These calculated values have been blurred a little, so none is exact.

Density functional theory with approximate HSE06+SOC puts the hole barrier from the first layer into the second for the CdS/ZnTe0.625S0.375 interface, pseudomorphic on InP(001) at -1.1 eV.
Approximate HSE06+SOC puts the hole barrier from the first layer into the second for the Cd0.125Zn0.875Te/CdSe0.4375S0.5625 interface, pseudomorphic on ZnTe(110) at about 1.02 eV.
Property: hole barrier from the first layer into the second; system: the Al0.125Ga0.875P0.625Sb0.375/GaAs interface, pseudomorphic on GaAs(001); approximate HSE06+SOC value: 0.36 eV.
Here the hole barrier from the first layer into the second for Al0.3125Ga0.6875As/In0.0625Al0.9375As on Al0.25Ga0.75As(001) is given by approximate HSE06+SOC as 0.55 eV.
Question: For the Ge/Ge0.625Si0.375 interface, pseudomorphic on Ge(001), what is the hole barrier from the first layer into the second in approximate HSE06+SOC? Answer: 0.34 eV.
The predicted hole barrier from the first layer into the second for MgS0.1875Se0.8125/InAs0.25P0.75 on InAs0.25P0.75(110), using approximate HSE06+SOC, is about -1.54 eV.
The approximate HSE06+SOC result for the hole barrier from the first layer into the second of the Zn0.75Cd0.25S0.625Te0.375/Mg0.4375Cd0.5625S interface, pseudomorphic on Cd0.5625Mg0.4375S(001) is about 1.5 eV.
The approximate HSE06+SOC hole barrier from the first layer into the second for the AlP/Ga0.8125Al0.1875As interface, pseudomorphic on GaAs(001) is about -0.64 eV.
[approximate HSE06+SOC] The hole barrier from the first layer into the second for the Al0.1875In0.8125P/Ga0.4375In0.5625P interface, pseudomorphic on In0.5625Ga0.4375P(001) is 0.24 eV.
The value we adopt for the approximate HSE06+SOC hole barrier from the first layer into the second of the InP0.625As0.375/In0.9375Ga0.0625As0.1875P0.8125 interface, pseudomorphic on GaAs0.3125Sb0.6875(110) is 0.00 eV.
The predicted hole barrier from the first layer into the second for the InSb0.0625As0.9375/AlSb interface, pseudomorphic on InAs0.9375Sb0.0625(001), using approximate HSE06+SOC, is about -0.15 eV.
For the hole barrier from the first layer into the second for the In0.75Ga0.25As0.8125Sb0.1875/InAs interface, pseudomorphic on InAs(001), the approximate HSE06+SOC value is 0.09 eV.
Q: What is the approximate HSE06+SOC hole barrier from the first layer into the second for the Zn0.9375Mg0.0625O/Zn0.6875Mg0.3125O interface, pseudomorphic on GaN(0001) (remark: this method failed a lab check: barrier for holes)? A: 0.49 eV.
The hole barrier from the first layer into the second obtained with approximate HSE06+SOC for the AlSb/Cd0.6875Hg0.3125Se interface, pseudomorphic on Hg0.3125Cd0.6875Se(110) is 0.9 eV.
The approximate HSE06+SOC value of the hole barrier from the first layer into the second for the Ga0.75In0.25As/AlP interface, pseudomorphic on GaAs(001) is about 1.20 eV.
The value we adopt for the approximate HSE06+SOC hole barrier from the first layer into the second of the AlSb0.0625P0.9375/Ga0.875In0.125P interface, pseudomorphic on GaAs(001) is -0.4 eV.
Approximate dielectric-dependent hybrid+SOC predicts the hole barrier from the first layer into the second for the β-Al0.25In0.5Ga1.25O3/β-Ga1.5In0.5O3 interface, pseudomorphic on β-Al0.25In0.5Ga1.25O3(001) (remark: this method failed a lab check: barrier for holes) to be 0.08 eV.
Based on approximate HSE06+SOC, the hole barrier from the first layer into the second for the InP0.375As0.625/Al0.8125In0.1875As interface, pseudomorphic on InP(001) is estimated at about 0.26 eV.
